Learned estimates of DFT results for real and hypothetical materials

formula & symmetry & method & result \\
\hline
Ir$_4$V$_3$W & Pmmm & ML-r2SCAN & formation energy with SOC -0.49 eV atom⁻¹ \\
arsenic monoselenide & P2$_1$/c & ML-r2SCAN and r2SCAN+rVV10 & lattice contribution to the permittivity ε$_{latt}$ 0.95 \\